Q: What does ML-GGA-PBEsol give for Cu<sub>3</sub>P<sub>2</sub>Pd<sub>7</sub>Pt<sub>2</sub>Ta [Immm, No. 71]?
A: The B<sub>0</sub> is 204 GPa.

Task: estimate the ML-r²SCAN, with HSE06's ε∞ result for Gd<sub>6</sub>O<sub>12</sub>Te [R-3, No. 148].
Answer: total (electronic + ionic) dielectric constant 15.7

Task: estimate the ML-r²SCAN+rVV10 with HSE06 band edges result for the Ta<sub>5</sub>Ge<sub>3</sub>(110)/SrCO<sub>3</sub>(001) interface, fit 3 (remark: this method failed a lab check).
Answer: Schottky barrier to the conduction band 1.18 eV

Q: What does ML-r²SCAN give for a (001)-oriented GaSb<sub>3</sub>Ti<sub>2</sub> surface [P-4m2, No. 115]?
A: The specific surface energy is 0.81 J/m2.

Task: estimate the ML-r²SCAN with hybrid band edges result for the a-Ta<sub>0.9</sub>Lu<sub>0.1</sub>O<sub>2.4</sub>/WS<sub>2</sub> monolayer insulator-semiconductor interface (remark: a learned potential made the glass; this method failed a lab check).
Answer: conduction band offset E<sub>c</sub>(Ta<sub>0.9</sub>Lu<sub>0.1</sub>O<sub>2.4</sub>) − E<sub>c</sub>(WS<sub>2</sub>) 0.79 eV

Q: What does ML-HSE give for the Sb<sub>Si</sub> defect in S<sub>2</sub>Si [P-3m1, No. 164] (remark: further charges may be stable)?
A: The donor level (+/0) above E<sub>v</sub> is 1.38 eV.

Q: What does ML-r²SCAN+rVV10 give for the (Cu_Sb + Sb_Cu) defect complex in CuLaSb<sub>2</sub> [P4/nmm, No. 129] (charge: 0)?
A: The energy required to interchange two atoms on nearby lattice sites is 2.91 eV.

Task: estimate the ML model of a learned potential result for amorphous Al53Ti24S23 oxide.
Answer: mass per unit volume 3.07 g/cm3

Task: estimate the ML-r²SCAN, quasi-harmonic to first order result for SrHf4Cd3O12 [Cc].
Answer: direction-averaged linear expansion coefficient α<sub>L</sub>(300 K) computed with the r2SCAN functional 6.8 ppm/K

Task: estimate the ML-r²SCAN with hybrid band edges result for amorphous Be0.9In0.1O1.05 on GaN (remark: a learned potential made the glass; this method failed a lab check).
Answer: conduction band offset E<sub>c</sub>(Be<sub>0.9</sub>In<sub>0.1</sub>O<sub>1.05</sub>) − E<sub>c</sub>(GaN) 1.50 eV

Q: What does ML-HSE06 + SOC give for the GaAsSb (Sb fraction 0.625)/Al<sub>0.25</sub>Ga<sub>0.75</sub>As<sub>0.25</sub>Sb<sub>0.75</sub> interface, (001) orientation, at the in-plane lattice constant of AlSb (remark: this method failed a lab check)?
A: The conduction band offset E<sub>c</sub>(Al<sub>0.25</sub>Ga<sub>0.75</sub>As<sub>0.25</sub>Sb<sub>0.75</sub>) − E<sub>c</sub>(GaAs<sub>0.375</sub>Sb<sub>0.625</sub>) is 0.33 eV.

Q: What does ML-r²SCAN+U, without spin-orbit coupling, over all directions give for MnNi<sub>2</sub>O<sub>6</sub>Ti [I-4, No. 82]?
A: The effective mass of electrons is 2.44 m_0.

Task: estimate the ML-GGA-PBEsol result for Al<sub>2</sub>LaOs [Cmcm, No. 63].
Answer: shear modulus G 37.4 GPa

Task: estimate the ML-r²SCAN, quasi-harmonic to first order result for Cd<sub>2</sub>Co<sub>2</sub>Mg<sub>8</sub>O<sub>10</sub>S<sub>3</sub> [P1, No. 1].
Answer: direction-averaged linear expansion coefficient α<sub>L</sub>(300 K) computed with the r2SCAN functional 8.7 ppm/K

Q: What does ML-r²SCAN give for DyMn3Co2 [Cmmm]?
A: The heat of formation is -0.10 eV atom⁻¹.

Q: What does ML-r²SCAN+rVV10 give for a (100)-oriented FrLiMnS<sub>2</sub> surface [I-4m2, No. 119]?
A: The specific surface energy is 0.63 J/m2.

Task: estimate the ML-HSE result for a-Ga<sub>23</sub>Ge<sub>15</sub>Si<sub>6</sub>Se<sub>56</sub> (remark: a learned potential made the glass).
Answer: estimated E<sub>g</sub> excluding tail states 2.39 eV

Q: What does ML-r²SCAN give for Er3Ir3Ga8 [Immm]?
A: The ω<sub>p</sub> is 3.05 eV.

Task: estimate the ML-r²SCAN+rVV10 result for the CrO<sub>2</sub>(101)/FeAs<sub>2</sub>(010) interface (remark: this method failed a lab check).
Answer: work of interfacial separation 1.47 J/m2

Q: What does ML-r²SCAN+rVV10 with HSE06 band edges give for Sr<sub>2</sub>Si(100) on an AgInTe<sub>2</sub>(001) substrate?
A: The valence band offset E<sub>v</sub>(Sr<sub>2</sub>Si) − E<sub>v</sub>(AgInTe<sub>2</sub>) is 0.24 eV.

Task: estimate the ML-r²SCAN+rVV10 with HSE06 band edges result for F on Se's site in Mg3TeSe2 [Cc] (remark: further charges may be stable).
Answer: donor level (+/0) above E<sub>v</sub> 2.51 eV

Q: What does ML-HSE give for the Ge<sub>Cu</sub> defect in BaCu<sub>6</sub>Ge<sub>2</sub>Se<sub>8</sub> [Pbcm, No. 57] (remark: further charges may be stable)?
A: The donor level (+/0) above E<sub>v</sub> is 0.89 eV.

Q: What does ML-r²SCAN give for the (Hg_Cu + Cu_Hg) defect complex in Cu<sub>2</sub>HgZn<sub>2</sub> [I4/mmm, No. 139] (charge: 0)?
A: The energy required to interchange two atoms on nearby lattice sites is 0.45 eV.

Task: estimate the ML-r²SCAN+U result for As<sub>2</sub>Co<sub>2</sub>CuO<sub>8</sub> [P-1, No. 2].
Answer: heat of formation -1.34 eV atom⁻¹

Task: estimate the ML-RPBE result for a (110)-oriented LaOSbSr surface [P4/nmm, No. 129].
Answer: energy of sulfur adsorption with the revised Perdew–Burke–Ernzerhof (RPBE) functional -1.51 eV

Q: What does ML-r²SCAN+rVV10 with HSE06 band edges give for Fm-3m Cu(100) on Pnma CuSbS2(001) (remark: this method failed a lab check)?
A: The Schottky barrier to the conduction band is 0.56 eV.

Q: What does ML-r²SCAN with HSE06 band edges give for Y on O's site in YIn3O6 [Pcca] (remark: further charges may be stable)?
A: The acceptor ionization energy (0/-) is 3.21 eV.

Task: estimate the ML-r²SCAN result for Nb<sub>4</sub>Pd<sub>7</sub>SbTe<sub>2</sub> [R-3m, No. 166].
Answer: estimated energy band gap 0.00 eV

Q: What does ML-HSE give for InNdO<sub>3</sub> perovskite (remark: 4f levels left out)?
A: The estimated energy band gap is 4.30 eV.

Task: estimate the ML model of a dielectric-dependent hybrid + SOC result for the SrSnO<sub>3</sub>/Ba<sub>0.5</sub>Sr<sub>0.5</sub>Hf<sub>0.25</sub>Sn<sub>0.75</sub>O<sub>3</sub> interface, (001) orientation, at the in-plane lattice constant of SrTiO<sub>3</sub> (remark: this method failed a lab check).
Answer: conduction band offset E<sub>c</sub>(Ba<sub>0.5</sub>Sr<sub>0.5</sub>Hf<sub>0.25</sub>Sn<sub>0.75</sub>O<sub>3</sub>) − E<sub>c</sub>(SrSnO<sub>3</sub>) 0.77 eV

Task: estimate the ML-r²SCAN result for the NiGe–ZnS(001) interface.
Answer: interfacial energy per unit area (γ<sub>int</sub>) 1.36 J/m2

Task: estimate the ML-r²SCAN+rVV10 with HSE06 band edges result for the Fe(100)/Y<sub>2</sub>Si<sub>2</sub>O<sub>7</sub>(110) interface (remark: this method failed a lab check).
Answer: Schottky barrier to the conduction band 1.78 eV